Surrogate-model predictions for real and hypothetical materials (not simulated directly)

At the ML-DFT-HSE06 level, SrC2O2N2 (R3c) shows a formation enthalpy of -1.3 eV per atom.
At the ML-DFT-r2SCAN level, Au₃Cu₁₄IrO₈Sb₃ (Pmc2₁, #26) shows a formation enthalpy of -0.4 eV per atom.
According to ML-r2SCAN+rVV10, C16H21ClAsRu (P-1) has a formation enthalpy of -0.1 eV per atom.
According to ML-r2SCAN+rVV10, K3Sr4AgAs2P2 (C222) has a formation enthalpy of -0.9 eV per atom.
According to ML-r2SCANh, BeGeMg₁₅P₃₂Sn₁₅ (P-4, #81) has a formation enthalpy of -0.4 eV per atom.
At the ML-DFT-HSE06 level, CaCs₄P₂Zn (R-3m, #166) shows a formation enthalpy of -0.4 eV per atom.
According to ML-r2SCAN+rVV10, Na3La3PaS8 (P4mm) has a formation enthalpy of -2.1 eV per atom.
According to ML-r2SCANh, Ga₂Mg₇SSc₁₄Se₃₀ (P-1, #2) has a formation enthalpy of -1.8 eV per atom.
At the ML-r2SCAN+rVV10 level, C12H28O4P2PtS4 (P-1) shows a formation enthalpy of -0.3 eV per atom.
According to ML-DFT-r2SCAN, GaMg₄Pd₃ (P4/mmm, #123) has a formation enthalpy of -0.6 eV per atom.
According to ML-r2SCAN+rVV10, NbIBr2Cl (P-1) has a formation enthalpy of -1.1 eV per atom.
According to ML-vdW-DF3-opt2, BNTa₂ (Cmcm, #63) has a formation enthalpy of -1.1 eV per atom.
At the ML-DFT-HSE06 level, Ag2SiO4 (R-3) shows a formation enthalpy of -1.1 eV per atom.
At the ML-DFT-r2SCAN level, RhSr₂Zn (Pnma, #62) shows a formation enthalpy of -0.3 eV per atom.
At the ML-DFT-r2SCAN level, Au₉In₆Na₁₈O₄₁ (Immm, #71) shows a formation enthalpy of -1.2 eV per atom.
At the ML-r2SCAN+U level, Cu₂FeGe₄MgO₁₃ (P-1, #2) shows a formation enthalpy of -1.7 eV per atom.